LaYO3(100) contacted by RuO2(101) was studied in ML-r2SCAN+rVV10 with HSE06 band edges (remark: this method failed a lab check), where its electron barrier height equals 3.81 eV.